At the ML-r²SCAN level, the (21-31) surface of BaPtBi [P-6m2] shows a direction-averaged surface stress (tensile positive) of 0.33 N/m.
At the ML-r²SCAN level, a (10-14) slab of lanthanum aluminum oxide (LaAlO$_3$) [R-3c] shows a direction-averaged surface stress (tensile positive) of 1.54 N/m.